Values estimated by a neural network

Task: estimate the ML-DFT (r2SCAN) result for LaSmHfTa3NO11 in I4, No. 79 (remark: 4f levels left out).
Answer: estimated energy gap 2.93 eV

Task: estimate the ML-DFT (r2SCAN) result for CaHf6Zr3Sc7 in P4/mmm, No. 123.
Answer: estimated energy gap 0.00 eV

Task: estimate the ML-DFT (r2SCAN) result for GdNb15C16 in Im-3m, No. 229.
Answer: estimated energy gap 0.00 eV

Task: estimate the ML-DFT (r2SCAN) result for ThAg4Al2 in P42/mnm, No. 136.
Answer: estimated energy gap 0.00 eV

Q: What does ML-DFT-PBEsol give for Zn3Re4Ge5O6N10 in Pm, No. 6?
A: The estimated energy gap is 1.30 eV.

Q: What does ML-r2SCAN+rVV10 give for Sr9Mg6Sn5I6Br4 in P4mm, No. 99?
A: The estimated energy gap is 0.00 eV.

Task: estimate the ML-DFT (r2SCAN) result for SrLaAu6 in Pmm2.
Answer: estimated energy gap 0.00 eV

Task: estimate the ML-DFT (r2SCAN) result for SrBiZnVO6 in Pnma, No. 62.
Answer: estimated energy gap 3.48 eV

Task: estimate the ML-r2SCAN+U result for TaVMoO6 in Cm.
Answer: estimated energy gap 0.63 eV

Q: What does ML-r2SCAN+U give for K9Mn2Nb4Al12 in I4/m, No. 87?
A: The estimated energy gap is 0.00 eV.

Task: estimate the ML-DFT (r2SCAN) result for LiHf4O4N2 in P2/m.
Answer: estimated energy gap 0.00 eV

Q: What does ML-r2SCAN+rVV10 give for Ba3ZrS5 in P4/mmm, No. 123?
A: The estimated energy gap is 0.79 eV.

Q: What does ML-DFT (r2SCAN) give for Sr2Ga5Sn in Cmcm, No. 63?
A: The estimated energy gap is 0.00 eV.

Task: estimate the ML-r2SCAN+rVV10 result for RbNaAgAuS2 in Cm, No. 8.
Answer: estimated energy gap 2.04 eV

Task: estimate the ML-DFT (r2SCAN) result for La2ScPt3Ga4 in P-4m2, No. 115.
Answer: estimated energy gap 0.00 eV

Q: What does ML-r2SCAN+rVV10 give for ScAsSe in P4/nmm, No. 129?
A: The estimated energy gap is 0.00 eV.